Estimates, from a fitted model

# ML-estimated Young's modulus E [GPa]; ML-estimated Debye temperature θ_D [K]; ML-estimated hardness [GPa]; ML-estimated modulus of rigidity [gigapascals]
In2S2.82Te0.18 | 52 230 2.29 19.7
Cs2CdC4N4 | 9 110 1.01 3.56
Er(Co2Se)6 | 120 310 4.86 47.5
Er2Nd2Lu2Si6O21 | 170 470 8.8 62
MgB0.29C1.71 | 120 610 7.6 48.3
Ti0.96W0.04C | 470 890 30.4 195
GdNi2.71Co0.29 | 130 300 4.80 51
ScFeP4 | 250 650 9.2 104